Machine-learning estimates, not calculations

{"formula": "polar orthorhombic hafnium oxide", "sg": "Pca21, #29", "case": "Al–B defect pair (Al_Hf–B_Hf)", "xc": "surrogate DFT-HSE06", "complex binding energy for (Al_Hf–B_Hf)^2- formed from Al_Hf^- + B_Hf^- (> 0 is attractive) [eV]": 0.37}
{"formula": "α-Al2O3", "sg": "R-3c", "case": "interstitial Cu next to interstitial Na", "xc": "surrogate DFT-HSE06", "complex binding energy for (Cu_i–Na_i)^2+ formed from Cu_i^+ + Na_i^+ (> 0 is attractive) [eV]": -0.14}
{"formula": "4H-silicon carbide", "case": "Mg–Na defect pair (Mg_Si–Na_i)", "xc": "ML-predicted DFT-HSE06", "complex binding energy for (Mg_Si–Na_i)^+ formed from Mg_Si^0 + Na_i^+ (> 0 is attractive) [eV]": 0.52}
{"formula": "c-silicon", "case": "P–Ni defect pair (P_Si–Ni_i)", "xc": "surrogate DFT-HSE06", "complex binding energy for (P_Si–Ni_i)^+ formed from P_Si^+ + Ni_i^0 (> 0 is attractive) [eV]": -0.08}